Surrogate-model predictions for real and hypothetical materials:

ML-HSE06 with spin-orbit coupling gives Rb2SrThS4 (P-1) an estimated VBM–CBM gap of 3.55 eV.
ML-hybrid DFT (HSE06) predicts that Ba4In4La3Te16Y (Pnma, No. 62) has an estimated VBM–CBM gap of 1.39 eV.
ML-HSE06+D3 gives BiGaSiTe (R3m, No. 160) an estimated VBM–CBM gap of 0.41 eV.
ML-GW (G₀W₀@r2SCAN) predicts that Sr4Cr2Fe23O33 (P-6m2) has an estimated VBM–CBM gap of 1.02 eV.